{"formula": "Ga2AlNO3(100) slab", "sg": "Pnma", "case": "from the bulk band edges", "xc": "ML-hybrid DFT (HSE06)", "E_vac − E_VBM [eV]": 7.07}
{"formula": "Sc2SSe2(001) slab", "sg": "Immm", "case": "from the bulk band edges", "xc": "ML-r2SCAN+rVV10", "E_vac − E_VBM [eV]": 5.93}
{"formula": "Pr2Ti3O9", "sg": "Pnma", "case": "(001) surface, from the bulk band edges", "xc": "ML-DFT (r2SCAN)", "remark": "4f levels left out", "E_vac − E_VBM [eV]": 6.32}
{"formula": "Sr2B2O5", "sg": "Immm", "case": "(010) surface, from the bulk band edges", "xc": "ML-hybrid DFT (HSE06)", "E_vac − E_VBM [eV]": 6.45}
{"formula": "MgV2O6", "sg": "C2/c", "case": "(100) surface, from the bulk band edges", "xc": "ML-r2SCAN+U", "E_vac − E_VBM [eV]": 9.74}
{"formula": "Sn3Be3Sr6Sb6P4(110) slab", "sg": "I-42d", "case": "from the bulk band edges", "xc": "ML-r2SCAN+rVV10", "E_vac − E_VBM [eV]": 4.02}
{"formula": "InMg2AgSe4(001) slab", "sg": "I-42m", "case": "from the bulk band edges", "xc": "ML-DFT (r2SCAN)", "E_vac − E_VBM [eV]": 6.85}
{"formula": "Na2ZnGeS4", "sg": "Pmn21", "case": "(110) surface, from the bulk band edges", "xc": "ML-hybrid DFT (HSE06)", "E_vac − E_VBM [eV]": 5.39}